At the ML-r2SCAN level, Sc5Nb4Sb3C3 (space group I-4m2) shows a bulk resistivity at room temperature of 70 μΩ-cm.
At the ML-r2SCAN level, a dilute Pt solute in Cu (space group Fm-3m) shows a solution energy E_sol (elemental solute reference) of -0.59 eV.
At the ML-r2SCAN+U+rVV10 level, the thallium cadmium vanadium chloride TlCdVCl6 (space group C2/c) shows an E_f of -1.37 eV per atom.
According to an ML model of the study of a defect (r2SCAN, against HSE06's band edges), interstitial F in In3AlP4 (space group P-43m) (remark: further charges may be stable) has a formation energy of the defect with the Fermi level at mid-gap, under growth conditions that favour it of 1.76 eV.
At the ML-r2SCAN+rVV10 with HSE06 band edges level, Fm-3m Ag(100) on P42/mnm SnO2(100) (remark: this method failed a lab check) shows a Schottky barrier Φn of -0.38 eV.
According to ML-r2SCAN+rVV10 with HSE06 band edges, interstitial Zn in InAlSb2 (space group P-4m2) (in the growth that favours it most) (remark: further charges may be stable) has a formation energy (EF = Eg/2) of 1.83 eV.
At the ML-r2SCAN, quasi-harmonic to first order level, MgTaMn2Rh4 intermetallic (space group Pm) shows a r²SCAN orientation-averaged coefficient of linear thermal expansion at 300 K of 9.5 ppm/K.
According to ML-r2SCAN+rVV10, amorphous In21.3Ge13.3Mg3.4O62 (remark: a learned potential made the glass) has a formation energy per atom of -1.86 eV per atom.
At the ML-r2SCAN level, Ni and Mn on each other's sites in MnNi6Ge6 (space group P6/mmm) (charge: 0) shows a swap energy ΔE_swap for two nearby atoms of 0.86 eV.
According to ML-r2SCAN, ErSi on AlN(0001) has a specific interfacial energy of 1.83 J/m2.
According to ML-r2SCAN, Sc2Br3C (space group Pmm2) has an estimated electronic band gap of 0.00 eV.
According to ML-r2SCAN+rVV10, the NaCl(100)/Ba2PCl(01-12) interface, fit 2 (remark: this method failed a lab check) has a W_sep of 0.31 J/m2.
At the ML-r2SCAN+U level, Cs2GdBr5Cl (space group I4mm) shows an electron effective mass of 7.2 m₀.
At the ML-r2SCAN level, the (001) surface of silver scandium fluoride Ag3ScF6 (space group P21/c) shows a surface energy γ of 0.40 J/m2.
At the ML-r2SCAN level, a dilute Ca impurity in Zr (space group P63/mmc) shows a solution energy E_sol (elemental solute reference) of 1.10 eV.
At the ML-r2SCAN+U and HSE06 level, the rubidium cesium manganese sulfide RbCsMnS2 (space group Cccm) shows a high-frequency dielectric constant of 3.67.